Calculated results with some random noise added

[approximate DFT (r2SCAN)] titanium nitride TiN, F hopping between interstitial positions: migration energy (E_m) for three-dimensional transport = 1 eV
[approximate DFT (r2SCAN)] polar orthorhombic HfO₂, Au hopping between interstitial positions, -1 charge state (remark: In r2SCAN a form with the displaced host atom further from the guest, or the host further rearranged, lies up to 0.1 eV below the lowest compact form): energy barrier for migration along [0 0 1] = 1.5 eV
[approximate DFT (r2SCAN)] indium phosphide InP, Au hopping between interstitial positions, +1 charge state: migration energy (E_m) for three-dimensional transport = 0.2 eV
[approximate hybrid DFT (HSE06)] θ-Al₂O₃, migration of the In_{Al}–Vac_{Al} pair, -3 charge state: energy barrier for migration along [0 1 0] = 2.33 eV
[approximate DFT (r2SCAN)] Rh (Fm-3m), O migration by the interstitial mechanism, fcc: migration energy (E_m) for three-dimensional transport = 1.27 eV
[approximate DFT (r2SCAN)] zinc-blende BN, H hopping between interstitial positions, -1 charge state: migration energy (E_m) for three-dimensional transport = 1.4 eV
[approximate hybrid DFT (HSE06)] zinc-blende ZnS, In hopping between interstitial positions, +3 charge state (remark: In r2SCAN a form with the displaced host atom further from the guest, or the host further rearranged, lies up to 0.3 eV below the lowest compact form): migration energy (E_m) for three-dimensional transport = 1.64 eV
[approximate hybrid DFT (HSE06)] Ge, Ga hopping between interstitial positions, +1 charge state: migration energy (E_m) for three-dimensional transport = 1.13 eV
[approximate DFT (r2SCAN)] tetragonal TiSrO₃, Au hopping between interstitial positions, +3 charge state (remark: r2SCAN's barrier changed by -0.31 eV from the smaller supercell to the larger, so it may not be converged in the cell's size): migration energy (E_m) for three-dimensional transport = 2.77 eV
[approximate DFT (r2SCAN)] bixbyite In₂O₃, S hopping between interstitial positions, +2 charge state: migration energy (E_m) for three-dimensional transport = 1.33 eV
[approximate DFT (r2SCAN)] β-Si₃N₄, Ca hopping between interstitial positions, +2 charge state: energy barrier for migration along [0 0 1] = 0.12 eV
[approximate hybrid DFT (HSE06)] HfSiO4 (I41/amd), W migration by the interstitial mechanism, zircon-type, charge +6: energy barrier for migration along [0 0 1] = 1.3 eV
[approximate hybrid DFT (HSE06)] cadmium telluride CdTe, In hopping between interstitial positions, +3 charge state (remark: In r2SCAN a form with the displaced host atom further from the guest, or the host further rearranged, lies up to 0.6 eV below the lowest compact form): migration energy (E_m) for three-dimensional transport = 0.65 eV
[approximate hybrid DFT (HSE06)] YOF (R-3m), Si migration by the interstitial mechanism, rhombohedral, charge 0 (remark: In r2SCAN a form with the displaced host atom further from the guest, or the host further rearranged, lies up to 0.4 eV below the lowest compact form; In r2SCAN the search met a form with two or more host atoms on other elements' sites, 1.7 eV under the path's top): 2D migration barrier in the (0 0 1) plane = 1 eV
[approximate DFT (r2SCAN)] fluorite-type CaF₂, migration of the Ga_{Ca}–Vac_{Ca} pair, -1 charge state: migration energy (E_m) for three-dimensional transport = 1.55 eV
[approximate hybrid DFT (HSE06)] ZrO2 (P21/c), N migration by the vacancy mechanism, monoclinic, on O's site, paired with a vacancy of O, charge -1: energy barrier for migration along [0 1 0] = 2.67 eV
[approximate DFT (r2SCAN)] Si, B hopping between interstitial positions, -1 charge state: migration energy (E_m) for three-dimensional transport = 0.71 eV
[approximate hybrid DFT (HSE06)] InGaZnO4 (P2/m), Ge migration by the interstitial mechanism, ordered crystalline, charge +4 (remark: In r2SCAN a form with the displaced host atom further from the guest, or the host further rearranged, lies up to 0.9 eV below the lowest compact form): energy barrier for migration along [0 1 0] = 1.23 eV
[approximate DFT (r2SCAN)] zinc oxide ZnO, Mo hopping between interstitial positions, +3 charge state, unpaired electrons: 3 (remark: In r2SCAN a form with the displaced host atom further from the guest, or the host further rearranged, lies up to 0.2 eV below the lowest compact form): 2D migration barrier in the (0 0 1) plane = 0.63 eV
[approximate hybrid DFT (HSE06)] diamond-cubic C, Ag hopping between interstitial positions, neutral, unpaired electrons: 3 (remark: If the spin changes on the way, to 1 unpaired electrons, the barrier in r2SCAN could be as low as 4.51 eV; If the spin changes on the way, to 1 unpaired electrons, the barrier in HSE06 could be as low as 4.36 eV): migration energy (E_m) for three-dimensional transport = 6.33 eV
[approximate DFT (r2SCAN)] AlAs (F-43m), O migration by the interstitial mechanism, zinc-blende, charge -2: migration energy (E_m) for three-dimensional transport = 2.32 eV